Task: estimate the ML-r2SCAN and r2SCAN+rVV10 result for YAlTe3 (Ama2).
Answer: total (electronic + ionic) dielectric constant 10

Q: What does ML-r2SCAN+rVV10 give for amorphous (Nb2O5)0.331(HfO2)0.462(Al2O3)0.208 (remark: a learned potential made the glass)?
A: The density is 5.7 g/cm3.

Q: What does ML-HSE06 with spin–orbit coupling give for the junction between In0.0625Al0.0625Ga0.875Sb and InAs, coherently strained to (110)-oriented InAs (remark: this method failed a lab check)?
A: The hole barrier from In0.0625Al0.0625Ga0.875Sb into InAs is 0.6 eV.

Task: estimate the ML-r2SCAN+rVV10 result for Rb2PdIBr3 (Amm2).
Answer: m_e* 0.8 m0

Task: estimate the ML-r2SCAN+rVV10 with HSE06 band edges result for the Bi(01-12)/1L-BiOCl contact (remark: this method failed a lab check).
Answer: electron injection barrier -0.2 eV

Task: estimate the ML-r2SCAN+rVV10 result for monoclinic Br2Cl4K2Zr (C2/m, No. 12).
Answer: m_e* 2.5 m0

Task: estimate the ML-r2SCAN+rVV10 result for I4/mcm Zr2Ni(211) with an Im-3m Nb(110) overlayer, coincidence cell 3 (remark: this method failed a lab check).
Answer: ideal work of separation 4.0 J m-2

Task: estimate the ML-r2SCAN+U result for hexagonal O3VY (P6_3cm, No. 185) (remark: without LO-TO splitting).
Answer: highest optical phonon frequency at Γ 698 cm⁻¹

Q: What does ML-HSE give for rhombohedral Li3Se3Tm (R-3, No. 148)?
A: The E_form is -1.7 eV per atom.

Q: What does ML-r²SCAN give for a (0 1 0) slab of triclinic Au3Ga2N5O20 (P-1, No. 2)?
A: The ionization energy is 8.1 eV.

Q: What does ML-r²SCAN give for LaScSb3Pd4Pb2 (P1)?
A: The bulk modulus B_0 is 84 GPa.

Q: What does ML-HSE06 on a learned potential's paths give for F migration by the vacancy mechanism in NaBrF6 (C2/m) (charge: -1, path: the easiest)?
A: The activation barrier for hopping is 0.4 eV.

Task: estimate the ML-r2SCAN+rVV10 result for Pm-3m LaAlO3(110) with a P6_3/mmc Be(0001) overlayer (remark: this method failed a lab check).
Answer: ideal work of separation 1.3 J m-2

Q: What does ML-r²SCAN give for tetragonal BiMgPd (I4mm, No. 107)?
A: The E_form is -0.4 eV per atom.

Task: estimate the ML-r2SCAN with HSE06's shift result for amorphous Ti73Te18Nb9 oxide (remark: a learned potential made the glass; this method failed a lab check).
Answer: predicted E_Tauc 3.8 eV

Task: estimate the ML-r2SCAN+rVV10 with HSE06 band edges result for P-31c Ti3O(10-11) on Pnma MoSe3(100) (remark: this method failed a lab check).
Answer: electron injection barrier 0.4 eV